ML estimates for materials that may not exist (not first-principles results):

ML-HSE06 gives triclinic Ag3RhF12 (silver rhodium fluoride) (#2) an electronic contribution to the dielectric constant of 5.22. ML-HSE06 gives orthorhombic GaZr2SbO8 (#71) an electronic contribution to the dielectric constant of 4.13. ML-HSE06 predicts that triclinic Fe2HfSnO6 (iron hafnium tin oxide) (#1) has an electronic contribution to the dielectric constant of 4.25. ML-r²SCAN predicts that hexagonal Ho2Cu3ScO6 (holmium copper scandium oxide) (#193) has a high-frequency dielectric constant ε∞ (r2SCAN) of 4.84. ML-r²SCAN predicts that tetragonal Nd2BeHfO6 (neodymium beryllium hafnium oxide) (#125) has an electronic contribution to the dielectric constant of 4.36. ML-r²SCAN predicts that monoclinic La6GaBO12 (#15) has an electronic contribution to the dielectric constant of 4.02. ML-r²SCAN gives trigonal Cs3ScV2O8 (cesium scandium vanadium oxide) (#164) a high-frequency dielectric constant ε∞ (r2SCAN) of 3.44. ML-r²SCAN+U and HSE06 predicts that Ba2Co(AsO4)2 (P-1) has an electronic contribution to the dielectric constant of 2.99. ML-r²SCANh predicts that LiNb3O8 (P21/c) has an electronic contribution to the dielectric constant of 4.79. ML-HSE06 gives orthorhombic perovskite YbCrO3 an electronic contribution to the dielectric constant of 4.87. ML-HSE06 predicts that rhombohedral HgNiF6 (mercury nickel fluoride) (#148) has an electronic contribution to the dielectric constant of 3.47. ML-r²SCAN+U and HSE06 predicts that triclinic LiMnRhO4 (lithium manganese rhodium oxide) (#2) has an electronic contribution to the dielectric constant of 5.81. ML-HSE06 gives tetragonal NaInSnS4 (sodium indium tin sulfide) (#82) an electronic contribution to the dielectric constant of 4.41. ML-r²SCAN+rVV10 and HSE06 gives triclinic ZnCdGa4S8 (zinc cadmium gallium sulfide) (#2) an electronic contribution to the dielectric constant of 5.26. ML-HSE06 predicts that rhombohedral PbTa2Nb2O11 (lead tantalum niobium oxide) (#166) has an electronic contribution to the dielectric constant of 4.68. ML-r²SCAN predicts that triclinic K4Tb3In3Rh2O14 (#2) has a high-frequency dielectric constant ε∞ (r2SCAN) of 4.19.